ML estimates:

formula	symmetry	system	functional	remark	result
CdZnO2	Pna21	In on Cd's site, in the growth that favours it most	ML-r2SCAN with HSE06 band edges	further charges may be stable	defect formation energy of the +1 charge state for E_F at the valence band edge -1.98 eV
GdHfB4	P6/mmm	-	ML-r²SCAN	-	Im ε_inter at ħω = 3 eV 12.5
GaLi2Au4Mg	R-3m, No. 166	-	ML-r²SCAN	-	lightness (L*) 89.7
Au3NiCa2Sb4	P-4m2, No. 115	-	ML-r²SCAN	-	Im ε_inter at ħω = 0.5 eV 61